Estimated by a model fitted to DFT

4H-SiC, Al-F pair (Al_Si–F_C); ML-estimated HSE06 (remark: shallow levels aren't counted); (2+/0) CTL above the VBM 1.56 eV